Estimates from a network trained on simulations for possibly hypothetical materials

| Formula | Symmetry | Theory | Remark | Highest Γ-point phonon frequency [cm-1] |
|---|---|---|---|---|
| tetragonal K$_6$PbO$_5$ | #107 | ML-r²SCAN | without LO-TO splitting | 509 |
| Ba3Ni10O17 | R-3m | ML-r2SCAN+U | without LO-TO splitting | 668 |
| MoBi2O6 | Aea2 | ML-r²SCAN | without LO-TO splitting | 944 |
| monoclinic BiGaO$_3$ | #11 | ML-r²SCAN | without LO-TO splitting | 687 |
| monoclinic Lu$_2$ScGaO$_6$ | #14 | ML-HSE06 | without LO-TO splitting | 675 |
| monoclinic RaCeMgCuS$_5$ | #12 | ML-r²SCAN | without LO-TO splitting | 359 |
| trigonal Ba$_2$Ca$_2$GaAgTe$_{10}$P$_2$ | #163 | ML-r2SCAN+rVV10 | without LO-TO splitting | 361 |
| orthorhombic KAlSiO$_4$ | #62 | ML-r²SCAN | without LO-TO splitting | 1141 |
| monoclinic Cs$_2$Cu$_3$Se$_4$ | #12 | ML-r2SCAN+U | without LO-TO splitting | 253 |
| monoclinic Mg$_6$BiSb$_4$Au | #15 | ML-HSEsol | without LO-TO splitting | 259 |
| orthorhombic BaCaMgSbAs | #36 | ML-r2SCAN+rVV10 | without LO-TO splitting | 270 |
| orthorhombic B$_2$Se$_3$ | #62 | ML-r2SCAN+rVV10 | without LO-TO splitting | 767 |
| rhombohedral RbIn$_2$CoH$_6$O$_8$ | #166 | ML-r2SCAN+U | without LO-TO splitting | 3293 |
| monoclinic Na$_2$BaSiO$_4$ | #11 | ML-r2SCANh | without LO-TO splitting | 946 |
| La2O3 | Ia-3 | ML-r²SCAN | without LO-TO splitting | 513 |
| orthorhombic caesium magnesium bromide | Cmcm | ML-HSEsol | without LO-TO splitting | 281 |
| orthorhombic BaMn$_2$O$_3$ | #71 | ML-r2SCAN+U | without LO-TO splitting | 499 |
| triclinic Zn$_2$Ag$_4$SnGeS$_8$ | #2 | ML-r2SCANh | without LO-TO splitting | 392 |
| hexagonal Rb$_2$Sc$_2$BeF$_{10}$ | #194 | ML-r²SCAN | without LO-TO splitting | 837 |
| monoclinic CH$_5$O$_3$P | #14 | ML-r²SCAN | without LO-TO splitting | 3287 |
| Cs6TaNb2Ag3S12 | Fddd | ML-r2SCAN+rVV10 | without LO-TO splitting | 448 |
| trigonal GdSbSiO$_6$ | #149 | ML-r²SCAN | without LO-TO splitting | 772 |
| cubic ordered Zn$_{0.125}$Cd$_{0.875}$Te | #216 | ML-r2SCAN+rVV10 | without LO-TO splitting | 166 |
| rhombohedral Sr$_6$YSc(BO$_3$)$_6$ | #148 | ML-r²SCAN | without LO-TO splitting | 1337 |